ML estimates for real and hypothetical materials (not calculations)

tetragonal BeZnGe2As4 [I-4] | ML-r2SCAN | birefringence 0.035